Rough figures, taken from calculations and perturbed at random.

Note on β-AlGaO3/β-Al1.25In0.25Ga0.5O3 on β-AlGaO3(−201): conduction-band offset (β-Al1.25In0.25Ga0.5O3 minus β-AlGaO3) with approximate dielectric-dependent hybrid + SOC is -0.16 eV.
For the donor level (0/+) above Ev of Zn on Ga's site next to interstitial H in beta-Ga2O3 (C2/m), approximate PBE0 yields 1.12 eV.
We consider interstitial H next to interstitial H in Cu2O (Pn-3m) (remark: the host may rearrange around H_i–H_i(-2)), for which the approximate HSE06 transition level (2-/0) above Ev is 1.8 eV.
The approximate PBE0 data give the pairing energy (positive if bound) for Ca_{Al}⁰ + Va_{Al}⁰ ⇌ (Ca_{Al}-Va_{Al})⁰ for a vacant Al site complexed with substitutional Ca on the Al site in w-AlN (remark: the host may rearrange around Ca_Al–v_Al(0); Ca_Al–v_Al can rearrange into a lower defect; v_Al can rearrange into a lower defect) as about 1.5 eV.
For a system consisting of P for Si in plane 1 (site 1, with 1 Ti, 1 Ge and 2 Si as neighbours) at a contact of amorphous Ti0.50(Si,Ge)0.50 on Si0.5Ge0.5, sample 3, the approximate r2SCAN (VASP, unrelaxed, k points: 2) E_seg relative to the bulk is about -1.40 eV.
Note that the approximate HSE06 double donor level (+/2+) above Ev for substitutional Si on the Y site complexed with substitutional N on the O site in cubic Y2O3 is 2.12 eV.
For a system consisting of a Σ13(134) grain boundary in Ir with C in hole 3 and F for its roomy atom and N for its tight atom, the approximate r2SCAN (Ansatz, on a learned potential's structure, coarse mesh) E_seg per defect is -0.36 eV.
As for the arsenic triselenide (010) (P21/c)/ScAlN2(110) (Pmc21) [wurtzite (10-10)] interface, the conduction-band offset (As2Se3 minus ScAlN2) with approximate r2SCAN+rVV10 with HSE06 band edges comes out at about -1.74 eV.
Density functional theory with approximate r2SCAN puts the upper bound for the barrier height of long-range 3-D migration for Pt hopping between interstitial positions in ordered ferroelectric HfZrO4 (neutral) at about 2.1 eV.
For the HfPd3/aluminum nitride (000-1) contact (remark: this method failed its lab check), the ΦBn expected from approximate r2SCAN with HSE06 band edges is 3.28 eV.
Modelling the Cl–vacancy pair moving on the Te sublattice in zinc-blende ZnTe (+3 charge state) (remark: The guest and the vacancy have formal charges of one sign, so they may repel, and be kept together only by the definition; The lowest form's or the saddle's largest moves, in the smaller cell and then in HSE06, add up to over 0.8 Å, so HSE06's value is less sure) with approximate HSE06, one finds that the migration energy (Em) for three-dimensional transport is about 1.46 eV.
For the Mn–vacancy pair moving on the Ir sublattice in fcc Ir, the energy required to form a vacancy expected from approximate r2SCAN is 1.5 eV.
The change in n-type Schottky barrier height obtained with approximate HSE06 (Ansatz, unrelaxed, spin orbit: False) for the antimony dopant replacing silicon at site 1 of atomic plane 3 (coordinated by 4 Si) at the interface between silicon and amorphous Ti0.50Si0.50, sample 17 is -0.56 eV.
The table lists the approximate HSE06 donor level (0/+) below Ec for substitutional Si on the Al site complexed with substitutional Mg on the Al site in theta-Al2O3 as 6.66 eV.
